According to ML-r2SCAN+rVV10, amorphous Nb0.74Si0.18Se0.08 (remark: a learned potential made the glass) has an E of 148 GPa.
According to ML-DFT-r2SCAN, ErLa3O6(10-14) (space group R-3, rhombohedral) (from the bulk band edges) (remark: 4f levels left out) has an ionisation energy of 4.68 eV.
According to an ML model of the study of a defect (r2SCAN+rVV10, against HSE06's band edges), H_i in CdSrSi (space group F-43m, cubic) (remark: further charges may be stable) has a ΔH_f of the defect at E_F = E_VBM + E_g/2 in its most favorable growth limit of 0.87 eV.
At the ML-DFT-HSE06 level, HgBeGe2P4 (space group I-4, tetragonal) shows an estimated band gap of 1.62 eV.
At the ML-r2SCAN+rVV10 level, ML SnSe2 supported on Bi (01-12) shows an unrelaxed work of separation W_sep of 0.41 J/m².
According to ML-DFT-r2SCAN, CuGa2Mg2Si4 (space group R3m, rhombohedral) has an intrinsic resistivity at 300 K of 21.5 μΩ cm.
At the ML-r2SCAN, quasi-harmonic to first order level, SnMg4Sb (space group P4/mmm, tetragonal) shows a direction-averaged linear expansion coefficient α_L(300 K) computed with the r2SCAN functional of 16.1 ppm/K.
According to ML-DFT-r2SCAN, Ti2Ta2O9 (space group Aea2) has an electronic dielectric permittivity ε_el (r2SCAN meta-GGA) of 5.39.
According to ML-r2SCAN with HSE06 band edges, Si on As's site in RbAsF6 (space group R-3m) (remark: further charges may be stable) has an acceptor ionization energy (0/−) of 3.79 eV.
At the ML-r2SCAN with HSE06's shift level, amorphous Hf0.57Si0.37Zr0.06O2 (remark: a learned potential made the glass; this method failed a lab check) shows an estimated optical band gap (Tauc) of 5.72 eV.
At the ML-r2SCAN+rVV10 with HSE06 band edges level, ML α-In2Se3 (tetrahedral In down) supported on Mg (10-10) (remark: this method failed a lab check) shows an n-type barrier height of 0.01 eV.
At the ML-DFT-r2SCAN level, MoNbB(110) (space group Cmcm, orthorhombic) shows a work function φ of 3.88 eV.